ML-r2SCAN+rVV10 predicts that Pb (111)/Sc$_2$Si$_2$O$_7$ (111) (remark: this method failed a lab check) has an interfacial work of separation of 0.4 J/m².

ML-r2SCAN+rVV10 gives TiAl (101)/Al-ended Ti$_2$AlC (0001) (remark: this method failed a lab check) an interfacial work of separation of 3.0 J/m².

ML-r2SCAN+rVV10 predicts that Be(0001) on Mo-ended SrMoO3(001) (cubic perovskite structure) (remark: this method failed a lab check) has an interfacial work of separation of 2.0 J/m².

ML-r2SCAN+rVV10 predicts that Sn (100)/SrO (001) (remark: this method failed a lab check) has an interfacial work of separation of 0.7 J/m².

ML-r2SCAN+rVV10 gives Cr(110) on TeO2(101) (paratellurite structure) (remark: this method failed a lab check) an interfacial work of separation of 3.0 J/m².

ML-r2SCAN+rVV10 gives Cu (111)/InTaO$_4$ (−111) (remark: this method failed a lab check) an interfacial work of separation of 1.2 J/m².

ML-r2SCAN+rVV10 predicts that Li (110)/B-ended Ta$_2$B (001) (remark: this method failed a lab check) has an interfacial work of separation of 2.4 J/m².

ML-r2SCAN+rVV10 gives Os (0001)/Na$_2$O (110) (remark: this method failed a lab check) an interfacial work of separation of 1.3 J/m².

ML-r2SCAN+rVV10 gives Cu$_3$Au (111)/Sr-ended SrMoO$_3$ (001) (remark: this method failed a lab check) an interfacial work of separation of 1.3 J/m².

ML-r2SCAN+rVV10 gives W(110) on BaO(110) (rock salt structure) (remark: this method failed a lab check) an interfacial work of separation of 1.7 J/m².

ML-r2SCAN+rVV10 gives Ni (111)/Mo$_2$N (001) (remark: this method failed a lab check) an interfacial work of separation of 3.8 J/m².

ML-r2SCAN+rVV10 predicts that Cu (111)/Ta$_2$C (01−12) (remark: this method failed a lab check) has an interfacial work of separation of 3.4 J/m².

ML-r2SCAN+rVV10 gives CuPd(110) on CaO(110) (rock salt structure) (remark: this method failed a lab check) an interfacial work of separation of 1.7 J/m².

ML-r2SCAN+rVV10 predicts that CuPd (110)/MoSi$_2$ (101) (remark: this method failed a lab check) has an interfacial work of separation of 3.8 J/m².

ML-r2SCAN+rVV10 gives Ta(110) on B-ended NbB2(0001) (aluminium diboride structure) (remark: this method failed a lab check) an interfacial work of separation of 6.1 J/m².

ML-r2SCAN+rVV10 predicts that Pt$_3$Sn (111)/corundum-type Al$_2$O$_3$ (01−12) (remark: this method failed a lab check) has an interfacial work of separation of 1.2 J/m².

ML-r2SCAN+rVV10 gives Os (0001)/ZnGa$_2$O$_4$ (001) (remark: this method failed a lab check) an interfacial work of separation of 1.4 J/m².

ML-r2SCAN+rVV10 predicts that Nb (110)/MgTiO$_3$ (0001) (remark: this method failed a lab check) has an interfacial work of separation of 1.8 J/m².

ML-r2SCAN+rVV10 predicts that Cu (001)/C49-type TiSi$_2$ (001) (remark: this method failed a lab check) has an interfacial work of separation of 3.2 J/m².

ML-r2SCAN+rVV10 gives Ni(001) on CeO2(111) (fluorite structure) (remark: this method failed a lab check) an interfacial work of separation of 2.0 J/m².

ML-r2SCAN+rVV10 gives Bi (0001)/RuO$_2$ (101) (remark: this method failed a lab check) an interfacial work of separation of 0.8 J/m².

ML-r2SCAN+rVV10 gives Al (111)/Ti$_2$N (111) (remark: this method failed a lab check) an interfacial work of separation of 2.4 J/m².

ML-r2SCAN+rVV10 predicts that Ag (111)/BaO (001) (remark: this method failed a lab check) has an interfacial work of separation of 0.6 J/m².

ML-r2SCAN+rVV10 predicts that Ca (001)/Hf-ended SrHfO$_3$ (010) (remark: this method failed a lab check) has an interfacial work of separation of 1.5 J/m².